I4/mmm PbF4(001) on Pn-3m Cu2O(111) was studied in ML-r²SCAN+rVV10 with HSE06 band edges, where its VBO (PbF4 − Cu2O) equals -2.89 eV.

Within ML-DFT-r2SCAN, Ce2MnSb4 (space group P-4m2) is found to have a predicted band gap of 0.00 eV.

Within ML-DFT-PBEsol, FeH5Nb2Se10 (space group P2/c) is found to have a room-temperature resistivity of 151 μΩ·cm.

Br4Ce3EuO4 (space group P4mm) was studied in ML-r²SCAN+rVV10, where its predicted band gap equals 0.00 eV.

Ca2GdTaO6 (space group P2/c) was studied in ML-DFT-r2SCAN (remark: without LO-TO splitting), where its highest Γ-point phonon frequency equals 787 cm-1.

Within ML-DFT-HSE06, Mg at the Ga position in ordered GaSb0.125As0.875 (space group F-43m) (remark: further charges may be stable) is found to have a (-/0) CTL above the VBM of 0.03 eV.

Within an ML model of a dielectric-dependent hybrid with spin–orbit coupling, the barium stannate/LaGa0.5Sc0.5O3 heterojunction, (001) orientation, at the in-plane lattice constant of CaSnO3 (remark: this method failed a lab check) is found to have a VBO (BaSnO3 − LaGa0.5Sc0.5O3) of -0.69 eV.

Within ML-r²SCAN+rVV10, the interface between ruthenium(0001) and diplatinum silicide (101) (remark: this method failed a lab check) is found to have a work of separation of 3.54 J/m2.

Within ML-DFT-r2SCAN, ZrSc18Co3Cu2 (space group Cm) is found to have a Drude plasma energy ħΩ_p of 1.20 eV.

Within ML-DFT-r2SCAN, CHfNNi (space group P4/nmm) is found to have a B0 of 260 GPa.

Within ML-DFT-HSE06, Cs2Sn2Te6Zn (space group P4/ncc) is found to have a predicted band gap of 1.39 eV.

Within ML-DFT-r2SCAN, a dilute Ni solute in Ru (elemental ruthenium) (space group P6_3/mmc) is found to have an impurity solution energy relative to its pure element of 0.51 eV.

Within ML-DFT-r2SCAN, the (0001) surface of MgS2Sb2TaTiZr (space group P6_3mc) is found to have an energy of oxygen adsorption with the regularized-restored SCAN (r²SCAN) functional of -1.86 eV.

Within ML-DFT-r2SCAN, the (0 1 2) surface of As7Ba2Br (space group P2_1/m) is found to have a surface energy γ of 0.26 J/m2.

the potassium niobate/lead titanate heterojunction, (001) orientation, at the in-plane lattice constant of PbSnO3 was studied in an ML model of a dielectric-dependent hybrid with spin–orbit coupling (remark: this method failed a lab check), where its VBO (KNbO3 − PbTiO3) equals -0.75 eV.

the In0.1875Al0.5625Ga0.25N/AlGaN (6.25% Al) heterojunction, (0001) orientation, at the in-plane lattice constant of GaN was studied in ML-HSE06 with spin–orbit coupling (remark: this method failed a lab check), where its CBO (Al0.0625Ga0.9375N − In0.1875Al0.5625Ga0.25N) equals -0.01 eV.

melt-quenched amorphous lanthanum aluminum zirconium niobium oxide (La0.62Al0.16Zr0.14Nb0.08O1.65) was studied in ML-r²SCAN+rVV10 (remark: a learned potential made the glass), where its mass density (ρ) equals 5.70 g cm⁻³.

melt-quenched amorphous SiB1.174 was studied in ML-DFT-r2SCAN (remark: a learned potential made the glass; the modulus is about 15% above a fully relaxed glass's), where its E equals 131 GPa.

Within ML-DFT-r2SCAN, BaFPRu (space group P4/nmm) is found to have an effective mass of electrons of 0.61 m₀.

Within ML-DFT-r2SCAN, Ba3CaO9Pa2 (space group C2) is found to have an E_f of -3.56 eV/atom.

O12Rh6W (space group R-3) (temperature: 300) was studied in ML-DFT-r2SCAN, where its average LTC at room temperature excluding isotope scattering, from r2SCAN Boltzmann transport calculations equals 18.0 W/(m·K).

Within ML-DFT-r2SCAN, melt-quenched amorphous bismuth niobium gallium aluminum oxide (Bi0.59Nb0.25Ga0.12Al0.04O1.75) (remark: a learned potential made the glass) is found to have an ε(0) of 25.5.

Within ML-DFT-r2SCAN, As2CdPb2 (space group R-3m) is found to have a Drude plasma energy ħΩ_p of 2.88 eV.

Within ML-r²SCAN with HSE06's shift, melt-quenched amorphous S-Ge-As-Te (24 at.% Ge, 15 at.% As and 11 at.% Te, balance S) (remark: a learned potential made the glass; this method failed a lab check) is found to have a predicted E_Tauc of 1.55 eV.